Surrogate-model predictions

formula	space group	system	functional	remark	result
α-quartz SiO2	P3221	Fe on Si's site next to interstitial Na	ML-predicted HSE	-	Eb for Fermi level at the valence band maximum (positive = bound) -0.74 eV
zinc-blende InP	F-43m, No. 216	N–Sr complex (N_i–Sr_In)	ML-HSE	-	Eb for (Sr_In–N_i)⁻ formed from Sr_In⁻ + N_i⁰ (positive = bound) 0.38 eV
diamond cubic Si	-	Ga–B complex (Ga_Si–B_Si)	ML-estimated HSE	-	Eb for Fermi level in the middle of the gap (positive = bound) -0.45 eV
monoclinic HfO2	P21/c	Re on Hf's site next to S on O's site	ML-HSE	-	Eb for (Re_Hf–S_O)⁺ formed from Re_Hf⁺ + S_O⁰ (positive = bound) 0.6 eV
SnO2	P42/mnm	Br migration by the interstitial mechanism, rutile, charge +3	estimated r²SCAN	-	migration barrier 1.11 eV
monoclinic ZrO2	-	Fe–Mg complex (Fe_i–Mg_Zr)	ML-HSE	-	Eb for (Mg_Zr–Fe_i)⁺ formed from Mg_Zr²⁻ + Fe_i³⁺ (positive = bound) 2.28 eV
GaN	P63mc	Ag migration by the interstitial mechanism, wurtzite, charge +1	ML-predicted HSE	-	migration barrier 0.83 eV
rhombohedral LaAlO3	R-3c, No. 167	Sr–Ag complex (Sr_La–Ag_Al)	ML-estimated HSE	shallow levels aren't counted	(−/2−) charge transition level above the VBM 1.18 eV
CoSi2	Fm-3m	Nb migration by the vacancy mechanism, fluorite-type, on Si's site, paired with a vacancy of Si	ML-estimated r²SCAN	-	migration barrier 2.14 eV
β-Si3N4	-	Na–Zr complex (Na_i–Zr_Si)	surrogate HSE	-	Eb for (Zr_Si–Na_i)⁻ formed from Zr_Si²⁻ + Na_i⁺ (positive = bound) 2.01 eV
wurtzite ZnO	-	La–In complex (La_Zn–In_Zn)	ML-estimated HSE	-	Eb for neutral defects (positive = bound) -0.43 eV
β-Ga2O3	C2/m, No. 12	Ge_i migration, net charge 0	ML-HSE	-	migration barrier 0.52 eV
bixbyite In2O3	-	Y–Ga complex (Y_In–Ga_In)	ML-estimated HSE	-	Eb for (Ga_In–Y_In)⁺ formed from Ga_In⁺ + Y_In⁰ (positive = bound) 0.15 eV
La2O3	P-3m1	Ag migration by the interstitial mechanism, hexagonal, charge +2	ML-estimated r²SCAN	-	migration barrier 0.81 eV
4H-SiC	P63mc	C on Si's site next to interstitial Ni	ML-predicted HSE	-	Eb for (C_Si–Ni_i)²⁺ formed from C_Si⁰ + Ni_i²⁺ (positive = bound) 1.08 eV
NiSi	Pnma	W migration by the vacancy mechanism, orthorhombic, on Si's site, paired with a vacancy of Si	surrogate r²SCAN	-	migration barrier 1.91 eV